## RbAgO (100) on Ba2SnO4 (001)
ML-r2SCAN+rVV10 with HSE06 band edges results
VBM of the film relative to the substrate: 0.28 eV